Formula & Method & Remark & Hole barrier from the first layer into the second [eV] \\
\hline
β-Al$_{1.5}$In$_{0.25}$Ga$_{0.25}$O$_{3}$/β-AlGaO$_{3}$ (substrate: β-AlIn$_{0.25}$Ga$_{0.75}$O$_{3}$($\bar{2}$01)) & an ML model of a dielectric-dependent hybrid+SOC & this method failed a lab check & 0.03 \\
KNb$_{0.75}$Ta$_{0.25}$O$_{3}$/Pb$_{0.5}$Sr$_{0.5}$ZrO$_{3}$ (substrate: SrZrO$_{3}$(001)) & an ML model of a dielectric-dependent hybrid+SOC & this method failed a lab check & -0.55 \\
β-AlGa$_{0.75}$In$_{0.25}$O$_{3}$/β-Ga$_{0.5}$Al$_{1.5}$O$_{3}$ (substrate: β-Ga$_{2}$O$_{3}$(001)) & an ML model of a dielectric-dependent hybrid+SOC & this method failed a lab check & 0.15 \\
SrHfO$_{3}$/KTaO$_{3}$ (substrate: LaScO$_{3}$(001)) & an ML model of a dielectric-dependent hybrid+SOC & this method failed a lab check & -0.39 \\
β-Y$_{0.5}$Lu$_{1.5}$O$_{3}$/β-Al$_{1.25}$In$_{0.25}$Ga$_{0.5}$O$_{3}$ (substrate: β-Ga$_{2}$O$_{3}$(010)) & an ML model of a dielectric-dependent hybrid+SOC & this method failed a lab check & 0.80 \\
β-Al0.5In0.25Ga1.25O3/β-AlIn0.5Ga0.5O3 on β-Al0.5In0.5GaO3(001) & an ML model of a dielectric-dependent hybrid+SOC & this method failed a lab check & 0.15 \\
SrSn0.25Ti0.75O3/LaAl0.5Sc0.5O3 on Sr0.5Ca0.5Zr0.75Ti0.25O3(001) & an ML model of a dielectric-dependent hybrid+SOC & this method failed a lab check & 0.14 \\
β-Ga$_{1.25}$Al$_{0.75}$O$_{3}$/β-Ga$_{0.75}$Al$_{1.25}$O$_{3}$ (substrate: β-Al$_{0.5}$In$_{0.25}$Ga$_{1.25}$O$_{3}$(010)) & an ML model of a dielectric-dependent hybrid+SOC & this method failed a lab check & 0.09 \\
YScO3/PbTiO3 on K0.5Na0.5TaO3(001) & an ML model of a dielectric-dependent hybrid+SOC & this method failed a lab check & -1.16 \\
β-Al$_{1.25}$In$_{0.5}$Ga$_{0.25}$O$_{3}$/β-Al$_{0.25}$In$_{0.25}$Ga$_{1.5}$O$_{3}$ (substrate: β-Ga$_{2}$O$_{3}$($\bar{2}$01)) & an ML model of a dielectric-dependent hybrid+SOC & this method failed a lab check & -0.03 \\
Pb$_{0.5}$Sr$_{0.5}$SnO$_{3}$/PbTiO$_{3}$ (substrate: SrTiO$_{3}$(001)) & an ML model of a dielectric-dependent hybrid+SOC & this method failed a lab check & -0.49 \\
BiScO3/Na0.5Ag0.5TaO3 on LaInO3(001) & an ML model of a dielectric-dependent hybrid+SOC & this method failed a lab check & 0.22 \\
BaTi$_{0.5}$Sn$_{0.5}$O$_{3}$/SrZrO$_{3}$ (substrate: BaZr$_{0.25}$Ti$_{0.75}$O$_{3}$(001)) & an ML model of a dielectric-dependent hybrid+SOC & this method failed a lab check & 0.26 \\
NaTaO$_{3}$/KNb$_{0.75}$Ta$_{0.25}$O$_{3}$ (substrate: BaSnO$_{3}$(001)) & an ML model of a dielectric-dependent hybrid+SOC & this method failed a lab check & -0.13 \\
Ba$_{0.5}$Sr$_{0.5}$Hf$_{0.5}$Ti$_{0.5}$O$_{3}$/Ca$_{0.5}$Pb$_{0.5}$Hf$_{0.25}$Ge$_{0.75}$O$_{3}$ (substrate: Sr$_{0.5}$Ca$_{0.5}$TiO$_{3}$(001)) & an ML model of a dielectric-dependent hybrid+SOC & this method failed a lab check & -1.28 \\
AgTaO$_{3}$/Sr$_{0.5}$Pb$_{0.5}$Hf$_{0.5}$Ge$_{0.5}$O$_{3}$ (substrate: SrTiO$_{3}$(001)) & an ML model of a dielectric-dependent hybrid+SOC & this method failed a lab check & -0.21 \\